A fitted model's guesses for known or invented materials (not simulated directly):

With ML-r2SCAN+rVV10, we obtain for monoclinic PdZrF8 in P2_1 (remark: without LO-TO splitting) a maximum zone-center phonon frequency (no LO-TO splitting) of 706 cm-1.
Calculations on monoclinic Ba2VWSe6 in C2/c with ML-r2SCAN+U (remark: without LO-TO splitting) yield a maximum zone-center phonon frequency (no LO-TO splitting) of 292 cm-1.
With ML-r2SCAN meta-GGA, we obtain for monoclinic Sc3Pt4Bi2Nb2 in P2_1 (remark: without LO-TO splitting) a maximum zone-center phonon frequency (no LO-TO splitting) of 261 cm-1.
Calculations on orthorhombic BaHgS2 in Pmc2_1 with ML-r2SCAN+rVV10 (remark: without LO-TO splitting) yield a maximum zone-center phonon frequency (no LO-TO splitting) of 335 cm-1.
With ML-r2SCAN+rVV10, we obtain for monoclinic diarsenic trisulfide in P2_1/c (remark: without LO-TO splitting) a maximum zone-center phonon frequency (no LO-TO splitting) of 395 cm-1.
Calculations on tetragonal AgAl3Sb2Se2 in P-4m2 with ML-r2SCAN meta-GGA (remark: without LO-TO splitting) yield a maximum zone-center phonon frequency (no LO-TO splitting) of 362 cm-1.
Calculations on rhombohedral Fe5Cr(PO4)6 in R3 with ML-r2SCAN+U (remark: without LO-TO splitting) yield a maximum zone-center phonon frequency (no LO-TO splitting) of 1208 cm-1.
Calculations on monoclinic Y24Cu7VO48 in P2_1/c with ML-r2SCAN+U (remark: without LO-TO splitting) yield a maximum zone-center phonon frequency (no LO-TO splitting) of 702 cm-1.
With ML-r2SCAN+rVV10, we obtain for rhombohedral Hg3In2Se5S in R3 (remark: without LO-TO splitting) a maximum zone-center phonon frequency (no LO-TO splitting) of 283 cm-1.
With ML-r2SCAN meta-GGA, we obtain for rhombohedral CaMgS3O8 in R-3 (remark: without LO-TO splitting) a maximum zone-center phonon frequency (no LO-TO splitting) of 1109 cm-1.
With ML-r2SCAN+rVV10, we obtain for triclinic ordered GeSe0.75Te0.25 in P-1 (remark: without LO-TO splitting) a maximum zone-center phonon frequency (no LO-TO splitting) of 225 cm-1.
With ML-r2SCAN meta-GGA, we obtain for CsAu2F7 in C2/c (remark: without LO-TO splitting) a maximum zone-center phonon frequency (no LO-TO splitting) of 618 cm-1.
With ML-r2SCANh, we obtain for monoclinic ZnWSiN4 in P2_1 (remark: without LO-TO splitting) a maximum zone-center phonon frequency (no LO-TO splitting) of 1102 cm-1.
With ML-r2SCAN+rVV10, we obtain for monoclinic BaV2F12 in C2 (remark: without LO-TO splitting) a maximum zone-center phonon frequency (no LO-TO splitting) of 769 cm-1.
Calculations on Sr2CaUO6 in Pma2 with ML-r2SCAN meta-GGA (remark: without LO-TO splitting) yield a maximum zone-center phonon frequency (no LO-TO splitting) of 724 cm-1.
Calculations on SrLa4NiS4 in Cmcm with ML-r2SCAN meta-GGA (remark: without LO-TO splitting) yield a maximum zone-center phonon frequency (no LO-TO splitting) of 261 cm-1.